Machine-learning estimates for real and hypothetical materials (not simulated directly):

ML-r2SCAN+rVV10 with HSE06 band edges run on V2AlC(0001) contact on WS2(0001), fit 2 (remark: this method failed a lab check) finished: electron injection barrier = 0.7 eV